Estimates for ideal, clean interfaces

surrogate r²SCAN+rVV10 predicts that a C2/c Al2Ge2O7(100)/Fd-3m C(100) junction has a work of separation of 2.3 J/m².
surrogate r²SCAN+rVV10 predicts that HfSi2(101) (C49 structure) with an Au(001) overlayer (remark: this method has passed no lab check, and failed one on pairs that react) has a work of separation of 2.6 J/m².
surrogate r²SCAN+rVV10 predicts that a R-3c LaAlO3(0001)/F-43m ZnS(110) junction has a work of separation of 0.8 J/m².
surrogate r²SCAN+rVV10 predicts that a Fd-3m YPt2(110)/P-421c Pd4S(100) junction has a work of separation of 3.2 J/m².
surrogate r²SCAN+rVV10 predicts that an Immm K2PtS2(001)/P42/mnm RuIn3(001) junction has a work of separation of 0.8 J/m².
surrogate r²SCAN+rVV10 gives a Fm-3m CaS(100)/P4/nmm BaZrN2(001) junction a work of separation of 1.1 J/m².
surrogate r²SCAN+rVV10 gives W5Si3(101) (W5Si3 structure) with a Cd(0001) overlayer (remark: this method has passed no lab check, and failed one on pairs that react) a work of separation of 2.2 J/m².
surrogate r²SCAN+rVV10 gives a C2/m CoGe(001)/Fd-3m ZnAl2O4(100) junction (remark: this method failed a lab check: work of separation) a work of separation of 2.1 J/m².
surrogate r²SCAN+rVV10 gives an I41/amd Mo2N(101)/Fm-3m Cu(110) junction a work of separation of 4.4 J/m².
surrogate r²SCAN+rVV10 gives a R-3 Ba2BiSbO6(01-12)/I-4 ZnGa2Te4(100) junction a work of separation of 0.4 J/m².
surrogate r²SCAN+rVV10 predicts that a P42/mnm TiO2(101)/R-3c ScBO3(10-11) junction has a work of separation of 1 J/m².
surrogate r²SCAN+rVV10 gives SnO2(101) (rutile structure) with an Au(001) overlayer (remark: this method failed a lab check: a work of adhesion's change between two substrates) a work of separation of 1.1 J/m².